Crystal; Method; Gibbs free energy of grain boundary segregation [eV]
Ru with N in solid solution (650 K); ML-r²SCAN; -1.13
Au with F in solid solution (650 K); ML-r²SCAN; -0.45